Estimated by a model fitted to DFT

formula	functional	remark	ideal work of separation [J m-2]
Fm-3m Pb(111) on P42/mnm RuO2(110)	ML-r²SCAN+rVV10	-	1.45
D03 Fe3Al(110)/L12 VIr3(100) interface	ML-r²SCAN+rVV10	-	5.36
cubic PdCu3(100)/trigonal SrMg2N2(10-11) interface	ML-r²SCAN+rVV10	this method failed a lab check: work of separation	1.48
D022 NbGa3(112)/orthorhombic ZnGeN2(010) interface	ML-r²SCAN+rVV10	this method failed a lab check: work of separation	2.22
tetragonal V3B2(201)/hexagonal NbN(10-10) interface	ML-r²SCAN+rVV10	-	3.81
hexagonal SrPd5(11-21)/monoclinic Ta2Te3(20-1) interface	ML-r²SCAN+rVV10	-	1.43
cubic YPt3(111)/tetragonal Ta2Si(112) interface	ML-r²SCAN+rVV10	-	4.14
AgMg(110)/B-terminated HfB2(0001)	ML-r²SCAN+rVV10	this method has passed no lab check, and failed one on pairs that react	3.1
fcc Ag(111)/α-AlAsO4(0001) interface	ML-r²SCAN+rVV10	this method failed a lab check: work of separation	0.77
NiAl(110)/Sb2O3(100)	ML-r²SCAN+rVV10	this method failed a lab check: a work of adhesion's change between two substrates	0.39
L21 Co2MnAl(111)/tetragonal Bi2O2Se(112) interface	ML-r²SCAN+rVV10	this method failed a lab check: work of separation	2.3
orthorhombic Zr2Se(110)/monoclinic Hf2Te(100) interface	ML-r²SCAN+rVV10	-	2.16
tetragonal TaMoN(001)/tetragonal MoSi2(001) interface	ML-r²SCAN+rVV10	-	3.27
orthorhombic Zr3AlN(021)/fcc Cu(110) interface	ML-r²SCAN+rVV10	-	3.56
La(001) on KCl(001) (rock salt structure)	ML-r²SCAN+rVV10	this method failed a lab check: a work of adhesion's change between two substrates	0.37
rhombohedral Sb(0001)/fcc Ag(111) interface	ML-r²SCAN+rVV10	-	1.01
hexagonal ScB2(0001)/cubic SrF2(111) interface	ML-r²SCAN+rVV10	this method failed a lab check: work of separation	0.78
I4/mmm VNi3(101) on Pm-3m PbTiO3(110)	ML-r²SCAN+rVV10	this method failed a lab check: work of separation	2.99
cubic RbGeI3(100)/cubic PbS(100) interface	ML-r²SCAN+rVV10	-	0.26
tetragonal Pb2ZrTiO6(110) [perovskite (100)]/tetragonal Cu2ZnSnSe4(100) interface	ML-r²SCAN+rVV10	-	0.45
CrB-type TaB(010)/orthorhombic YF3(010) interface	ML-r²SCAN+rVV10	this method failed a lab check: work of separation	1.23
orthorhombic TlAgTe(001)/rhombohedral MgTiO3(0001) interface	ML-r²SCAN+rVV10	-	0.62
tetragonal MoSi2(110)/L10 MnPt(110) interface	ML-r²SCAN+rVV10	-	3.68
Y(0001)/diamond-structured C(110)	ML-r²SCAN+rVV10	this method failed its lab check	4.72